Formula  Space group  Case  Method  Remark  Result
K2CuF8  C2/m  Ru on K's site  ML-r2SCAN with HSE06 band edges  further charges may be stable  (0/−) thermodynamic transition level above the valence band edge 3.08 eV
Hg1 Li4 Mg1 S8 Sn2  Pm, monoclinic  -  ML-r2SCAN+rVV10  -  heat of formation -1.03 eV per atom
Rh(001) in contact with K-ended cubic perovskite-type KMgF3(001)  -  -  ML-r2SCAN+rVV10 with HSE06 band edges  -  Schottky barrier to the conduction band 5.71 eV
Ag4 Ba1 Sn2 Sr1 Te8  I222, orthorhombic  -  ML-r2SCAN+rVV10  -  heat of formation -0.62 eV per atom
B12 C4 Hf9 Si3  P3, trigonal  -  ML-r2SCAN+rVV10  -  bulk modulus B_0 232 GPa
NaNbO3–BiSc0.75Al0.25O3 heterointerface, (001) orientation, at the in-plane lattice constant of SrSnO3  -  -  an ML model of a dielectric-dependent hybrid+SOC  this method failed a lab check  band offset VBM(NaNbO3) − VBM(BiAl0.25Sc0.75O3) -0.51 eV
GaMoO4  C2/m  -  ML-r2SCAN+U+rVV10  -  bulk modulus B_0 233 GPa
lithium holmium osmium oxide LiHo2OsO6  P21/c, monoclinic  -  ML-r2SCAN and HSE06  -  optical dielectric constant 4.54